Machine-learning estimates, not calculations

- cubic CoAl(111)/hexagonal YCu₅(10-10) junction: ML-predicted r2SCAN+rVV10 work of separation W_sep 3.5 J/m^2